Surrogate-model predictions

[estimated r²SCAN+rVV10] fcc Pt (100) on tetragonal Ba2CaWO6 (110) (remark: this method failed a lab check: work of separation): work of separation = 1.61 J/m²
[estimated r²SCAN+rVV10] orthorhombic YAlO3 (001) on monoclinic HfSe3 (10-1): work of separation = 0.59 J/m²
[estimated r²SCAN+rVV10] La(111) on Mg-ended KMgF3(001) (cubic perovskite structure) (remark: this method failed a lab check: a work of adhesion's change between two substrates): work of separation = 0.62 J/m²
[estimated r²SCAN+rVV10] orthorhombic Cr3C2 (001) on orthorhombic PtGe2 (110): work of separation = 2.85 J/m²